TlCaIO6 in P312, trigonal by ML-r2SCAN meta-GGA -> estimated smallest direct gap including spin–orbit coupling (SOC) 2.16 eV
NaSi2P3 in C2/c, monoclinic by ML-GW (G0W0 from r2SCAN) -> estimated smallest direct gap including spin–orbit coupling (SOC) 2.06 eV
RbNaPbO2 in P2_1/c, monoclinic by ML-HSE06 hybrid DFT -> estimated smallest direct gap including spin–orbit coupling (SOC) 3.20 eV
Ba3Rh2O6 in P-1, triclinic by ML-r2SCAN meta-GGA -> estimated smallest direct gap including spin–orbit coupling (SOC) 0.76 eV